Formula & Functional & Remark & Φ$_{Bn}$ [eV] \\
\hline
WB/Cd$_{2}$SeTe(001) Schottky contact & ML-r²SCAN with HSE06 band edges & this method failed a lab check & 0.06 \\
Ta$_{5}$Sb$_{4}$/β-Ga$_{2}$O$_{3}$($\bar{2}$01) Schottky contact & ML-r²SCAN with HSE06 band edges & this method failed a lab check & 0.06 \\
PtBi/4H-SiC(0001) Schottky contact & ML-r²SCAN with HSE06 band edges & this method failed a lab check & 1.61 \\
Nb$_{3}$Rh/AlGaAs$_{2}$(001) Schottky contact & ML-r²SCAN with HSE06 band edges & this method failed a lab check & 0.85 \\
Rh$_{2}$Sb/AlGaN$_{2}$(000$\bar{1}$) Schottky contact & ML-r²SCAN with HSE06 band edges & this method failed a lab check & 2.68 \\
ZrH/AlGaN$_{2}$(000$\bar{1}$) Schottky contact & ML-r²SCAN with HSE06 band edges & this method failed a lab check & 1.45 \\
NiAs on ZnO(10-10) & ML-r²SCAN with HSE06 band edges & this method failed a lab check & 0.17 \\
Zn/ZnO(10$\bar{1}$0) Schottky contact & ML-r²SCAN with HSE06 band edges & this method failed a lab check & -0.06 \\
PdPb2 on β-Ga2O3(-201) & ML-r²SCAN with HSE06 band edges & this method failed a lab check & 0.61 \\
TiNi/CdZnTe$_{2}$(110) Schottky contact & ML-r²SCAN with HSE06 band edges & this method failed a lab check & 0.33 \\
Ni$_{3}$Sb/diamond(001) Schottky contact & ML-r²SCAN with HSE06 band edges & this method failed a lab check & 4.41 \\
YH2 on diamond(001) & ML-r²SCAN with HSE06 band edges & this method failed a lab check & 4.33 \\